Machine-learning estimates, not calculations

Crystal, Space group, Case, Theory, Result
HfO2, "Pca2_1, no. 29", yttrium–vacancy defect pair (Y(Hf)–V(Hf)), ML-DFT-HSE06, binding energy (positive if they attract) (Y_Hf(-1) + v_Hf(-1) → Y_Hf–v_Hf(-2)) 0.08 eV
monoclinic ZrO2, "P2_1/c, no. 14", barium–titanium defect pair (Ba(Zr)–Ti(Zr)), ML-estimated DFT-HSE06, binding energy (positive if they attract) (Fermi level at mid-gap) 0.68 eV